Q: What does ML-r2SCAN + SOC give for Fe2Mo2O7(TeO3)2 (No. 2)?
A: The spin-orbit-induced spin splitting in the conduction band is 0.0 meV.

Task: estimate the ML-r2SCAN + SOC result for Y4Nd2Se9 (No. 62).
Answer: spin-orbit-induced spin splitting in the conduction band 0.0 meV

Task: estimate the ML-r2SCAN + SOC result for Si16H10N2OS (No. 12).
Answer: spin-orbit-induced spin splitting in the conduction band 0.0 meV

Q: What does ML-r2SCAN + SOC give for Ca9Se2S4O3 (No. 15)?
A: The spin-orbit-induced spin splitting in the conduction band is 0.0 meV.

Task: estimate the ML-r2SCAN + SOC result for TiP4O12 (No. 15).
Answer: spin-orbit-induced spin splitting in the conduction band 0.0 meV

Task: estimate the ML-r2SCAN + SOC result for Sr3Ge2As4 (No. 14).
Answer: spin-orbit-induced spin splitting in the conduction band 0.0 meV

Q: What does ML-r2SCAN + SOC give for Sb12H4B2Br2Cl4 (No. 15)?
A: The spin-orbit-induced spin splitting in the conduction band is 0.0 meV.

Task: estimate the ML-r2SCAN + SOC result for C6H5BKN3 (P-1).
Answer: spin-orbit-induced spin splitting in the conduction band 0.0 meV